At the ML-DFT-r2SCAN level, MgCo2Ge2 (I4/mmm) shows an elastic shear modulus of 47.4 GPa. At the ML-DFT-r2SCAN level, AlGaN2(10-10) contacted by MgPd shows an interfacial energy of 1.43 J m-2. At the ML-DFT-r2SCAN level, AsB3Hf2Mo5Sb (Pmmm, no. 47) shows a formation energy per atom of -0.50 eV per atom. At the ML-r²SCAN with hybrid band edges level, a-In0.6Dy0.4O1.5/4H-SiC (remark: a learned potential made the glass; this method failed a lab check; 4f levels left out) shows a conduction band offset ΔEc (positive if lower in the semiconductor) of -1.69 eV. According to ML-DFT-r2SCAN, AgGaSSe (Cc, no. 9) has a hole mass of 0.72 mₑ. According to ML-HSE06 on a learned potential's paths, Ca migration by the interstitial mechanism in Ca3Al3SbSi2O14 (P321) (charge: 2, path: the easiest) has a migration energy barrier of 0.52 eV. According to ML-DFT-r2SCAN, an amorphous SiO2/HfO2 stack with an oxide layer whose cations are 75% tellurium and 25% niobium (remark: a learned potential made the glass; this method failed a lab check; the HfO2 is largely crystalline) has a gate threshold voltage shift of -0.803 V. At the ML-DFT-r2SCAN level, MoPtReRu (Pmmm, no. 47) shows a formation energy per atom of -0.16 eV per atom. According to ML-DFT-r2SCAN, Al8N8Th5 (P3m1, no. 156) has a formation energy per atom of -1.27 eV per atom. According to ML-r²SCAN+rVV10 with HSE06 band edges, Sb(Ga) in GaSb3Sr3 (Cmce, no. 64) (remark: further charges may be stable) has a donor level (+1/0) above Ev of 0.32 eV. According to ML-DFT-r2SCAN, Be8Cu2Ir3Rh3 (R3m, no. 160) has an elastic shear modulus of 108 GPa. According to ML-r²SCAN+rVV10, a-PLaOx (P:La = 88:12) (remark: a learned potential made the glass) has a density (d) of 2.96 g/cm³. At the ML-DFT-r2SCAN level, amorphous SiO2/HfO2 with an oxide layer of B, at 3.6×10¹⁴ cations/cm² (remark: a learned potential made the glass; this method failed a lab check; the HfO2 is largely crystalline) shows a gate threshold voltage shift of -0.140 V. According to ML-r²SCAN+rVV10, amorphous Cu64Al20Ni16 oxynitride with 44% N (remark: a learned potential made the glass) has a formation energy of -0.88 eV per atom. According to ML-DFT-HSE06, Ti2Ta3Co4CuGe4Si (I-4m2) has a predicted E_gap of 1.14 eV. At the ML-r²SCAN+rVV10 with HSE06 band edges level, Co2FeAl(110) (Fm-3m)/SrGd2O4(001) (Pnma) (remark: this method failed a lab check; 4f levels left out) shows a barrier height ΦBn of 1.93 eV. At the ML-DFT-HSE06 level, the (210) surface of YAlTe3 (Pnma) (from the bulk band edges) shows an E_vac − E_VBM of 5.54 eV. At the ML model of a dielectric-dependent hybrid+SOC level, the Y0.5La0.5ScO3/LaScO3 heterojunction on SrTiO3(001) (remark: this method failed a lab check) shows a conduction band offset ΔEc (positive if lower in the first layer) of -0.14 eV. According to ML-r²SCAN+rVV10, the (010) surface of MnScInS3 (Cmcm) has an E_vac − E_VBM of 4.95 eV. At the ML-r²SCAN+rVV10 level, an AgInO2(01-12) (R-3m)/CdTe(110) (F-43m) stack (remark: this method failed a lab check) shows an ideal work of separation (W_sep) of 0.59 J m-2. According to ML-DFT-r2SCAN, a neutral Y vacancy in YNiC2 (P4/nmm) (Y-rich) has a formation enthalpy of 3.81 eV. According to ML-r²SCAN+rVV10, EuF31Mg7OZn8 (Cm, no. 8) has an elastic shear modulus of 39.6 GPa. At the ML-DFT-HSE06 level, Ni(Ge) in CdGeP2 (cadmium germanium phosphide) (I-42d, no. 122) (remark: further charges may be stable) shows an acceptor level (0/−1) above Ev of 0.38 eV. According to ML-DFT-r2SCAN, Al2GeNa2Se6 (Fdd2, no. 43) has a hole mass of 1.90 mₑ. At the ML-DFT-r2SCAN level, the (10-17) surface of SrGa2Si8C9 (R3m) shows an E_vac − E_VBM of 4.18 eV. According to ML-HSE06+SOC, the GaSb/In0.0625Al0.9375P0.0625Sb0.9375 heterojunction on MgSe0.9375Te0.0625(001) (remark: this method failed a lab check) has a valence band offset ΔEv (positive if lower in the second layer) of 0.44 eV. According to ML-r²SCAN+rVV10, C22H18Ag4N4O8 (P-1) has an elastic shear modulus of 8.6 GPa. At the ML-r²SCAN+U level, KMoO(Sb2O7) (P212121) shows a predicted E_gap of 1.67 eV. According to an ML model of a dielectric-dependent hybrid+SOC, the SrHfO3/Pb0.5Sr0.5SnO3 heterojunction on KTaO3(001) (remark: this method failed a lab check) has a valence band offset ΔEv (positive if lower in the second layer) of -0.94 eV. According to ML-DFT-r2SCAN, a-Si-Zr-Ca-O-N (cation ratio Si:Zr:Ca = 63:28:9, N/(N+O) = 0.19) (remark: a learned potential made the glass) has a total dielectric constant (electronic + ionic) of 9.6. According to ML-DFT-HSE06, F(O) in SrMoO4 (strontium molybdate) (I41/a, no. 88) (remark: further charges may be stable) has a donor level (+1/0) above Ev of 3.76 eV. According to ML-r²SCAN with HSE06 band edges, CrP2 on InP(001) (remark: this method failed a lab check) has a barrier height ΦBn of 0.42 eV.